Estimated by a model fitted to DFT

{"compound": "P6/mmm YCo5(10-10) on I41/amd MoB(001)", "method": "ML-r2SCAN+rVV10", "interfacial work of separation [J/m²]": 4.52}
{"compound": "InP(110) [F-43m] grown on Sr3GeO(100) [Pnma]", "method": "ML-r2SCAN+rVV10", "interfacial work of separation [J/m²]": 1.22}
{"compound": "Nb3Au(100) [Pm-3n] grown on Au(111) [Fm-3m]", "method": "ML-r2SCAN+rVV10", "interfacial work of separation [J/m²]": 3.44}
{"compound": "P63/mmc K3Bi(10-10) on I-42d AgInSe2(103)", "method": "ML-r2SCAN+rVV10", "interfacial work of separation [J/m²]": 0.79}